compound, method, remark, gravimetric density [g/cm3]
a-La₄₄Mg₃₈Sb₁₈, ML-r²SCAN+rVV10, a learned potential made the glass, 4.9
non-crystalline Lu₂O₃/Y₂O₃-doped Nb₂O₅ (18 mol% Lu₂O₃ and 5 mol% Y₂O₃), ML-r²SCAN+rVV10, a learned potential made the glass, 5.1
"non-crystalline Al₂O₃-La₂O₃-B₂O₃-GeO₂ (9.5 mol% La₂O₃, 9.5 mol% GeO₂ and 7.6 mol% B₂O₃, balance Al₂O₃)", ML-r²SCAN+rVV10, a learned potential made the glass, 3.6
"non-crystalline Ta₂O₅-Bi₂O₃ (36 mol% Bi₂O₃, balance Ta₂O₅)", ML-r²SCAN+rVV10, a learned potential made the glass, 8.2
non-crystalline Te₆₉Sn₂₃Si₈, ML-r²SCAN+rVV10, a learned potential made the glass, 5.6
a-Co₇₆B₁₄Ge₁₀, ML-DFT-r2SCAN, a learned potential made the glass, 8.5
amorphous Sb3Te77Se20, ML-r²SCAN+rVV10, a learned potential made the glass, 5.6
non-crystalline Nb₃₈As₃₄Te₂₈, ML-r²SCAN+rVV10, a learned potential made the glass, 6.2